Rough figures, taken from calculations and perturbed at random.

Next is N_{O}-Hf_{Al} in theta-Al₂O₃, where approximate r2SCAN meta-GGA puts the lowest energy found at a separation of 3.5 Å relative to the nearest-neighbor pair (charge state 0) at about 0.47 eV.
Density functional theory with approximate r2SCAN+rVV10 with HSE06 band edges puts the conduction band discontinuity ΔEc (positive if higher in Lu₂Sn₂O₇) for pyrochlore Lu₂Sn₂O₇(110) deposited on cubic PbSe(110) at 1.34 eV.
The approximate r2SCAN meta-GGA result for the segregation energy relative to bulk silicon of Tl_Ge or Tl_Si at the interface between Si and the Si₀.₇₅Ge₀.₂₅(001) substrate (1.66·10¹⁴ at./cm²) (remark: the alloy is an ordered stand-in) is about -0.11 eV.
Q: What is the approximate r2SCAN meta-GGA three-dimensional migration energy for diffusion of interstitial germanium in zincblende GaP (net charge 0)? A: about 1.25 eV.
Estimated work of separation per unit area for cubic VN(100) deposited on tetragonal Bi₂OS₂(001) (remark: this method failed a lab check: work of separation) (approximate r2SCAN+rVV10): 1.4 J/m2.
Turning to Fe in place of Al or In at the interface of In0.5Al0.5As on InP(001) (1.43×10¹⁴ per cm²), the approximate r2SCAN meta-GGA impurity transfer energy from bulk InP to bulk In₀.₅Al₀.₅As amounts to 0.1 eV.
For the change in the band offsets of Al₀.₂₅Ga₀.₇₅N relative to GaN of Sb incorporated on the N sublattice at the Al₀.₂₅Ga₀.₇₅N-on-GaN(0001) interface (2.85·10¹⁴ at./cm²), approximate HSE06 hybrid DFT yields about -0.2 eV.
Density functional theory with approximate HSE06 hybrid DFT puts the highest saddle-point energy for solute jumps for Sb migration by the vacancy mechanism in C (Fd-3m, diamond-cubic, on C's site, paired with a vacancy of C, charge -1) (remark: r2SCAN's barrier changed by -0.91 eV from the smaller supercell to the larger, so it may not be converged in the cell's size) at about 10.90 eV.
Going by approximate HSE06 hybrid DFT, the binding energy of the complex (neutral pair from neutral constituents, positive = bound) for P on Ge's site next to interstitial H in α-quartz GeO2 (P3121) (remark: the host may rearrange around P_Ge–H_i(0)) should be 1.96 eV.
For Oᵢ-N_{Si} in diamond cubic Si (Fd-3m), we find the approximate HSE06 hybrid DFT (+/0) thermodynamic transition level above the valence band edge to be about 0.0 eV.
The approximate r2SCAN meta-GGA data give the E(solute at interface) − E(solute in bulk Al₀.₂₅Ga₀.₇₅N) for In in place of Al or Ga at the interface of Al0.25Ga0.75N on GaN(0001) (2.85×10¹⁴ per cm²) as 0.03 eV.
Modelling Heusler Co₂MnGe(110) deposited on orthorhombic HfGeTe₄(010) (remark: this method failed a lab check: work of separation) with approximate r2SCAN+rVV10, one finds that the work of separation per unit area is about 0.71 J/m2.
For a Σ3(112) grain boundary in Mo with O in hole 1 and S for its roomy atom, in a 3-fold cell, we find the approximate r2SCAN meta-GGA segregation energy normalized by the number of defects to be -2.02 eV.
